# Machine-learning estimates (not simulated directly)

Ga₂₄Si₁₀Sb₃₅Te₃₁ glass
functional: an ML model of a learned potential
density: 5.33 g/cm³

Ga₈Ge₄₀Te₂₂Se₃₀ glass
functional: an ML model of a learned potential
density: 4.98 g/cm³

Ge₁₆As₂₇Te₁₉Se₃₈ glass
functional: an ML model of a learned potential
density: 4.51 g/cm³

As₂₂Se₃₅S₄₃ glass
functional: an ML model of a learned potential
density: 3.29 g/cm³

amorphous S77Y23 oxynitride with 7% N
functional: an ML model of a learned potential
density: 3.32 g/cm³

(SiO₂)₀.₅₇₁(Al₂O₃)₀.₂₃₆(Ta₂O₅)₀.₁₁₄(Sc₂O₃)₀.₀₇₉ glass
functional: an ML model of a learned potential
density: 3.47 g/cm³

Si₀.₇₇Y₀.₂₃O₁.₁₆₉N₀.₄₇₇ glass
functional: an ML model of a learned potential
density: 3.22 g/cm³

amorphous Sb88Y12 oxide
functional: an ML model of a learned potential
density: 4.48 g/cm³

Al₀.₅₆Si₀.₄₄O₁.₂₃N₀.₃₂₇ glass
functional: an ML model of a learned potential
density: 2.75 g/cm³

amorphous Si93La4As3 oxynitride with 24% N
functional: an ML model of a learned potential
density: 2.69 g/cm³

(SrO)₀.₇₂₆(Ga₂O₃)₀.₂₇₄ glass
functional: an ML model of a learned potential
density: 4.32 g/cm³

Ga₁₅Ge₃₆Se₂₂S₂₇ glass
functional: an ML model of a learned potential
density: 4.16 g/cm³

(SiO₂)₀.₄₄(TiO₂)₀.₃₁₄(MgO)₀.₁₉₉(Al₂O₃)₀.₀₄₇ glass
functional: an ML model of a learned potential
density: 2.92 g/cm³

As₂₁Sb₃₂Se₄₇ glass
functional: an ML model of a learned potential
density: 5.04 g/cm³

amorphous Be84Ti16 oxynitride with 24% N
functional: an ML model of a learned potential
density: 3.21 g/cm³

Ga₀.₇Sc₀.₁₂Mg₀.₁Al₀.₀₈O₁.₀₀₁N₀.₂₉₉ glass
functional: an ML model of a learned potential
density: 4.10 g/cm³

Si₀.₅₉Y₀.₃₇La₀.₀₄O₀.₉₇₄N₀.₅₄₈ glass
functional: an ML model of a learned potential
density: 3.94 g/cm³

Si₀.₈₃La₀.₁₇O₁.₄₆₅N₀.₃ glass
functional: an ML model of a learned potential
density: 3.15 g/cm³

amorphous Si56Ti44 oxynitride with 9% N
functional: an ML model of a learned potential
density: 2.95 g/cm³

Ge₃₁Sb₁₆Te₁₉Se₃₄ glass
functional: an ML model of a learned potential
density: 5.11 g/cm³

Ge₁₉Si₄₇As₃₀Sb₄ glass
functional: an ML model of a learned potential
density: 4.18 g/cm³

amorphous Al58Mg22Ge20 oxide
functional: an ML model of a learned potential
density: 3.13 g/cm³

Ge₃₄Si₁₃Te₁₀S₄₃ glass
functional: an ML model of a learned potential
density: 3.27 g/cm³

amorphous Ge39S10Te51
functional: an ML model of a learned potential
density: 5.07 g/cm³